Compound	Space group	Functional	Bulk modulus [GPa]
FrMg3Nb16Cr8O36	P-6m2	ML-r²SCAN	177
AuSc₃N	Pm3̄m	ML-r²SCAN	129
Au$_5$Zn$_3$Al$_8$	Pm$\bar{3}$m	ML-r²SCAN	115
Zn$_2$SiO$_4$	Imma	ML-r²SCAN	185